Predictions of a model fitted to DFT for known or invented materials

Within ML-r²SCAN, MgIr2Cu [No. 12] is found to have a bulk resistivity times mean free path along the axis where the product is largest of 21.8 ×10⁻¹⁶ Ω m².
Within ML-r²SCAN, La3SrAu4 [No. 123] is found to have a bulk resistivity times mean free path along the axis where the product is largest of 14.6 ×10⁻¹⁶ Ω m².